# A fitted model's guesses

Task: estimate the ML-r²SCAN+rVV10 result for amorphous Al54In46 oxynitride with 31% N (remark: a learned potential made the glass).
Answer: Young modulus 134 GPa

Q: What does ML-r²SCAN+rVV10 give for amorphous Si67Hf33 oxide (remark: a learned potential made the glass)?
A: The Young modulus is 75 GPa.

Q: What does ML-r²SCAN+rVV10 give for amorphous Ge26Si9Te65 (remark: a learned potential made the glass)?
A: The Young modulus is 21.0 GPa.

Q: What does ML-r²SCAN+rVV10 give for As15Ga8In44Nb33 glass (remark: a learned potential made the glass)?
A: The Young modulus is 75 GPa.

Q: What does ML-r²SCAN+rVV10 give for amorphous As39Se4Te57 (remark: a learned potential made the glass)?
A: The Young modulus is 19.2 GPa.

Q: What does ML-r²SCAN+rVV10 give for amorphous Sn71Si13Ti12In4 oxide (remark: a learned potential made the glass)?
A: The Young modulus is 116 GPa.

Q: What does ML-r²SCAN+rVV10 give for amorphous Se91Ge9 oxide (remark: a learned potential made the glass)?
A: The Young modulus is 37.0 GPa.

Task: estimate the ML-r²SCAN+rVV10 result for amorphous Si0.73Hf0.27O2 (remark: a learned potential made the glass).
Answer: Young modulus 72 GPa

Task: estimate the ML-r²SCAN+rVV10 result for amorphous Ge20Sb24Se56 (remark: a learned potential made the glass).
Answer: Young modulus 20.7 GPa

Task: estimate the ML-r²SCAN+rVV10 result for amorphous Nb43P34Se23 (remark: a learned potential made the glass).
Answer: Young modulus 102 GPa

Q: What does ML-r²SCAN+rVV10 give for amorphous Al0.6La0.4OxNy (N/(N+O) = 0.2) (remark: a learned potential made the glass)?
A: The Young modulus is 106 GPa.

Q: What does ML-r²SCAN+rVV10 give for amorphous Ge26Se9Si30Te35 (remark: a learned potential made the glass)?
A: The Young modulus is 34.7 GPa.

Task: estimate the ML-r²SCAN+rVV10 result for amorphous Si0.52Al0.36Zr0.12OxNy (N/(N+O) = 0.05) (remark: a learned potential made the glass).
Answer: Young modulus 97 GPa

Task: estimate the ML-r²SCAN+rVV10 result for amorphous Si0.51Y0.49OxNy (N/(N+O) = 0.16) (remark: a learned potential made the glass).
Answer: Young modulus 106 GPa

Q: What does ML-r²SCAN+rVV10 give for amorphous As12Ge6Se43Te39 (remark: a learned potential made the glass)?
A: The Young modulus is 16.4 GPa.

Task: estimate the ML-DFT (r2SCAN) result for B23Si12Zr65 glass (remark: a learned potential made the glass; the modulus is about 15% above a fully relaxed glass's).
Answer: Young modulus 119 GPa